Estimated by a model fitted to DFT

TiC(100)/RhSi(110) junction; ML-r2SCAN+rVV10; work of separation 2.31 J/m2
Au(111)/Nb₃Pt(100) junction; ML-r2SCAN+rVV10; work of separation 3.72 J/m2
Sr₂Nb₅O₉(001)/ZrSiO₄(110) junction; ML-r2SCAN+rVV10 (remark: this method failed a lab check: work of separation); work of separation 1.2 J/m2
CoSi(100)/BPO₄(100) junction; ML-r2SCAN+rVV10 (remark: this method failed a lab check: work of separation); work of separation 0.47 J/m2
F-43m GaSb(100) on P4/nmm Bi2OS2(001); ML-r2SCAN+rVV10; work of separation 0.34 J/m2
Zr(101̄0)/RbLaO₂(101̄4) junction; ML-r2SCAN+rVV10 (remark: this method failed a lab check: work of separation); work of separation 1.15 J/m2
LaOBr(001)/Ba₂PCl(101̄4) junction; ML-r2SCAN+rVV10; work of separation 0.34 J/m2
La₁₀Si₈O₃(101̄0)/NdPt₂(111) junction; ML-r2SCAN+rVV10; work of separation 2.69 J/m2
Pd₃Te₂(010)/LaPt₂(100) junction; ML-r2SCAN+rVV10; work of separation 3.09 J/m2
SrPd₂(111)/Ge(110) junction; ML-r2SCAN+rVV10 (remark: this method failed a lab check: work of separation); work of separation 1.99 J/m2
ZrB₁₂(110)/TaNi₃(010) junction; ML-r2SCAN+rVV10; work of separation 4.97 J/m2
CoGe₂(110)/BaMgF₄(010) junction; ML-r2SCAN+rVV10 (remark: this method failed a lab check: work of separation); work of separation 0.51 J/m2
P21/c Pd7Se2(001) on Cmcm ScSi(111); ML-r2SCAN+rVV10; work of separation 2.83 J/m2
ScGe(001)/TiSi₂(021) (Cmcm) junction; ML-r2SCAN+rVV10; work of separation 2.07 J/m2
Zr₂InN(0001)/Cu₃Sn(100) junction; ML-r2SCAN+rVV10; work of separation 3.39 J/m2
film of Ru(0001) on anatase-structured TiO₂(101); ML-r2SCAN+rVV10 (remark: this method failed a lab check: a work of adhesion's change between two substrates); work of separation 1.35 J/m2
MnBi(101̄0)/Sn(100) junction; ML-r2SCAN+rVV10; work of separation 0.96 J/m2
CuGaTe₂(110)/Bi₂Se₃(0001) junction; ML-r2SCAN+rVV10; work of separation 0.2 J/m2
film of NiAl(110) on Mo₂C(110); ML-r2SCAN+rVV10 (remark: this method has passed no lab check, and failed one on pairs that react); work of separation 3.4 J/m2
Zn(0001) on NaF(110) (rock salt structure); ML-r2SCAN+rVV10 (remark: this method failed a lab check: a work of adhesion's change between two substrates); work of separation 0.53 J/m2
CoAl(100)/MnPt(110) junction; ML-r2SCAN+rVV10; work of separation 4.81 J/m2
tetragonal YSi₂(001)/YN(100) junction; ML-r2SCAN+rVV10 (remark: this method failed a lab check: work of separation); work of separation 1.5 J/m2
Pm-3m LaPd3(110) on Fd-3m HfMo2(110); ML-r2SCAN+rVV10; work of separation 4.18 J/m2
BaAg₅(0001)/PtTe(0001) junction; ML-r2SCAN+rVV10; work of separation 1.14 J/m2
film of Pb(001) on WO₃(1̄01); ML-r2SCAN+rVV10 (remark: this method failed a lab check: a work of adhesion's change between two substrates); work of separation 0.61 J/m2
Ni₅Ge₃(110)/HoTl(110) junction; ML-r2SCAN+rVV10; work of separation 2.78 J/m2
film of Ce(001) on LiTaO₃(101̄0); ML-r2SCAN+rVV10 (remark: this method failed a lab check: a work of adhesion's change between two substrates); work of separation 1.79 J/m2
I4/mmm TaNi2(001) on Fdd2 TiP2S6(110); ML-r2SCAN+rVV10 (remark: this method failed a lab check: work of separation); work of separation 2.35 J/m2
rock-salt NbN(100)/GdSb(100) junction; ML-r2SCAN+rVV10; work of separation 1.78 J/m2
La₃TaO₇(110)/YOF(0001) junction; ML-r2SCAN+rVV10; work of separation 0.78 J/m2
TiW(111) [bcc (111)]/Cu₃Al(100) junction; ML-r2SCAN+rVV10; work of separation 3.48 J/m2
NdHg(111)/MgCl₂(0001) junction; ML-r2SCAN+rVV10 (remark: this method failed a lab check: work of separation); work of separation 0.23 J/m2